Task: estimate the ML-r2SCAN+rVV10 result for double-layer CoPSe₃ (remark: this method failed a lab check).
Answer: work of separation 0.296 J m-2

Task: estimate the ML-r2SCAN with hybrid band edges result for amorphous Nb0.9La0.1O2.4 on 4H-SiC (remark: a learned potential made the glass; this method failed a lab check).
Answer: conduction band step from 4H-SiC to Nb₀.₉La₀.₁O₂.₄ -0.16 eV

Q: What does ML-r2SCAN+rVV10 give for the NdSe(100) (Fm3̄m)/K₂Se(110) (Fm3̄m) interface (remark: this method failed a lab check)?
A: The work of separation is 0.49 J m-2.

Task: estimate the ML-r2SCAN with HSE06 band edges result for InAs(001) contacted by SrSi (remark: this method failed a lab check).
Answer: φBn -0.70 eV

Task: estimate the ML model of a dielectric-dependent hybrid + SOC result for the KNb₀.₅Ta₀.₅O₃/Ba₀.₅Sr₀.₅Hf₀.₂₅Ti₀.₇₅O₃ heterojunction, coherently strained to (001)-oriented YAl₀.₂₅Lu₀.₇₅O₃ (remark: this method failed a lab check).
Answer: conduction band step from KTa₀.₅Nb₀.₅O₃ to Ba₀.₅Sr₀.₅Hf₀.₂₅Ti₀.₇₅O₃ 0.33 eV

Q: What does ML-r2SCAN+rVV10 give for bilayer PbPSi3 (remark: this method failed a lab check)?
A: The work of separation is 0.353 J m-2.

Task: estimate the ML-r2SCAN+rVV10 result for C₂H₈ClO₂P (space group P2₁/c, #14).
Answer: predicted Eg 6.32 eV

Q: What does ML-r2SCAN+rVV10 give for Al₃Sc(111) in contact with V₂O₅(001) (remark: this method failed a lab check)?
A: The work of separation is 2.56 J m-2.

Task: estimate the ML-r2SCAN+rVV10 result for glassy Te₀.₇S₀.₂₁Ge₀.₀₉ (remark: a learned potential made the glass).
Answer: elastic modulus 18.7 GPa

Q: What does ML-r2SCAN with HSE06 band edges give for a Ga-on-O substitution (Ga_O) in KLi₃SiO₄ (space group I4₁/a, #88) (remark: further charges may be stable)?
A: The (+/0) level relative to the valence band maximum is 3.43 eV.

Q: What does ML-r2SCAN+rVV10 with HSE06 band edges give for Fm-3m AcH2(110) on I4/mmm Bi2O2Se(103) (remark: this method failed a lab check)?
A: The φBn is -0.70 eV.

Q: What does ML-r²SCAN give for HfFe₃Co₄(001) surface (space group P4/mmm, #123)?
A: The surface energy γ is 2.55 J m-2.

Task: estimate the ML-r²SCAN result for SiTeI₂(110) surface (space group F4̄3m, #216).
Answer: ionization potential (IP) 5.81 eV

Task: estimate the ML-r2SCAN+rVV10 result for amorphous Ge36Si12Te30Se22 (remark: a learned potential made the glass).
Answer: dens. 4.77 g cm⁻³

Q: What does ML-r2SCAN+rVV10 give for Ge₄H₆N₁₁RbO₂ (space group C2/c, #15)?
A: The hole eff. mass is 8.2 m_0.

Task: estimate the ML-r2SCAN+U and HSE06 result for K₂CrFe₂F₁₀ (space group Cmcm, #63).
Answer: high-frequency dielectric constant 2.24

Q: What does ML-r²SCAN give for an isolated Si solute atom in Ni?
A: The solution enthalpy referenced to the pure solute element is -1.53 eV.

Q: What does ML-r²SCAN give for an isolated Co solute atom in Zr (space group P6₃/mmc, #194)?
A: The solution enthalpy referenced to the pure solute element is 1.00 eV.

Task: estimate the ML model of the study of adsorption in HSE06+D4 (starting from r2SCAN's structures) result for Li₂PbTiO₄(120) surface (space group Pmn2₁, #31).
Answer: H adsorption energy (HSE06+D4) 0.62 eV

Q: What does ML-r2SCAN+rVV10 give for InOBr(100) surface (space group Pmmn, #59)?
A: The ionization potential (IP) is 7.26 eV.

Q: What does ML-r2SCAN+rVV10 give for P-3m1 SrZn2As2(0001) on I-4 Ni3P(100), fit 2 (remark: this method failed a lab check)?
A: The work of separation is 1.97 J m-2.

Q: What does ML-r2SCAN+rVV10 give for Ag₂BiGeS₄ (space group Pmn2₁, #31)?
A: The bulk modulus K is 49.1 GPa.

Task: estimate the ML-r²SCAN result for CuS on GaP(001).
Answer: interfacial energy 0.43 J m-2

Task: estimate the ML-r²SCAN result for In₄BiSb₃(001) surface (space group I4̄2m, #121).
Answer: surface energy γ 0.46 J m-2

Task: estimate the ML-r2SCAN+U result for Te₄Mo₃WO₂₄ (space group P1̄, #2).
Answer: shear modulus of elasticity 84 GPa

Q: What does ML-r²SCAN give for Mg2Si2AsP3 (space group C2) (at 300 K)?
A: The isotopically pure lattice thermal conductivity is 19.8 W m-1 K-1.

Task: estimate the ML-GGA-PBEsol result for Ti4PN2 (space group Cmcm).
Answer: shear modulus of elasticity 118 GPa

Task: estimate the ML-r²SCAN result for TiTa₄Mo₅ (space group P2₁2₁2, #18).
Answer: predicted Eg 0.00 eV

Q: What does ML-r2SCAN+rVV10 give for glassy B₀.₃₂Si₀.₂₆Ti₀.₂₁Al₀.₂₁O₁.₇₃ (remark: a learned potential made the glass)?
A: The dens. is 2.54 g cm⁻³.

Q: What does ML-r²SCAN give for platinum containing dissolved indium at 450 kelvin?
A: The Gibbs free energy of grain boundary segregation is -0.20 eV.

Task: estimate the ML-r²SCAN result for Ti3Tc on amorphous HfO2 (remark: a learned potential made the glass).
Answer: unrelaxed work of adhesion 3.75 J m-2

Q: What does ML-HSE give for As₂(SO₄)₃(0001) surface (space group R3̄, #148) (from the bulk band edges)?
A: The ionization potential (IP) is 8.89 eV.